Crystal  Space group  Case  Method  Remark  Result
MoSeS  P-6m2  C on Mo's site  ML-HSE06  further charges may be stable  transition level ε(−1/0) measured from the VBM 0.8 eV
BiInOS₂  No. 129  -  ML-r²SCAN+rVV10  without LO-TO splitting  maximum zone-center phonon frequency (no LO-TO splitting) 524 cm-1
MgLi₂Br₄  No. 69  -  ML-HSE06  -  predicted electronic band gap 5.6 eV
PdCu₃ (110)/AlGa₃N₄ (010) [wurtzite (11-20)] interface  -  -  ML-r²SCAN+rVV10  this method failed a lab check  interface separation energy 2.0 J/m2
K2MgHgF6  Fm-3m  (110) surface  ML-r²SCAN  -  surface energy γ 0.5 J/m2
AuAg₃Ga₃AlCe₂  No. 81  -  ML-r²SCAN  -  average linear thermal expansion coefficient at 300 K 15 ppm/K
amorphous Si35N43H22 at 2.564 g/cm³  -  -  ML-r²SCAN  a learned potential made the glass  static dielectric constant 7.0
a-Hf₀.₉Mg₀.₁O₁.₉ gate dielectric on 1L-MoS₂  -  -  ML-r²SCAN with hybrid band edges  a learned potential made the glass; this method failed a lab check  conduction band offset ΔE_c (positive if lower in the semiconductor) 2.5 eV
Ga₂Zn₂S₅  No. 5  -  ML-r²SCANh  -  ε_s 8
SrS₂ (001)/SiS₂ (010) heterointerface  -  -  ML-r²SCAN+rVV10 with HSE06 band edges  -  valence band offset ΔE_v (positive if lower in the substrate) 0.8 eV
Mo gate electrode on a-ZrO₂, interfacial oxygen 2 nm⁻²  -  -  ML-r²SCAN  a learned potential made the glass  work of separation W_sep without relaxation 2.9 J/m2
GaAs₁₋ₓPₓ (x = 0.9375)/In₀.₀₆₂₅Al₀.₆₂₅Ga₀.₃₁₂₅As, coherently strained to (001)-oriented GaP  -  -  ML-HSE06 + SOC  this method failed a lab check  conduction band offset ΔE_c (positive if lower in the first layer) -0.4 eV
VN (100) on top of In₆WO₁₂ (112̄0)  -  -  ML-r²SCAN+rVV10 with HSE06 band edges  this method failed a lab check  Schottky barrier height for electrons 0.4 eV
BeS (110)/GaF₃ (011̄2) interface  -  -  ML-r²SCAN+rVV10  this method failed a lab check  interface separation energy 1.0 J/m2
ThCu₂K₂S₄  No. 12  -  ML-r²SCAN+rVV10  -  m_e* 0.8 m_0
AlSnIr₃ (0001) surface  No. 166  -  ML-r²SCAN  -  work function 4.8 eV